# A fitted model's guesses for real and hypothetical materials

Calculations on tetragonal CuZnAuSiTe4 (I-4) with ML-HSE yield an estimated energy gap of 0.90 eV. With ML-r2SCAN and r2SCAN+rVV10, we obtain for cubic Li3VSe4 (P-43m) a low-frequency dielectric constant of 4.93. With ML-HSE, we obtain for the (0001) surface plane of hexagonal K6NaCu7Te7 (P63/m) (from the bulk band edges) an E_vac − E_VBM of 2.79 eV. With ML-r²SCAN, we obtain for amorphous Ga68Zn25Ba7 oxide (remark: a learned potential made the glass) a static dielectric constant of 11.7. With ML-r²SCAN, we obtain for the (001) surface of SrMoO4 (I41/a) an E_vac − E_VBM of 7.41 eV. With ML-GGA-PBEsol, we obtain for hexagonal YIr3Ga2 (P6/mmm) a shear modulus G of 95 GPa. Calculations on the (001) surface plane of orthorhombic ordered Ba0.5Ca0.5H2 (Cmcm) (from the bulk band edges) with ML-HSE yield an E_vac − E_VBM of 4.43 eV. Calculations on BeGa5Al6 (Aem2) with ML-r²SCAN yield a bulk modulus K of 78 GPa. Calculations on sulfur vacancy diffusion in triclinic C12H13N5O2S (P-1) (ion charge: 2, path: the easiest) with ML-HSE06 on a learned potential's paths yield a diffusion barrier of 1.04 eV. Calculations on the (130) surface of BaCaMgSbAs (Cmc21) (from the bulk band edges) with ML-HSE yield an E_vac − E_VBM of 3.45 eV. Calculations on a dilute Ti solute in Ag (Fm-3m) with ML-r²SCAN yield a solution enthalpy referenced to the pure solute element of 0.60 eV. With ML-HSE, we obtain for the (010) surface plane of orthorhombic Ga3PSe3 (Cmc21) (from the bulk band edges) an E_vac − E_VBM of 5.90 eV.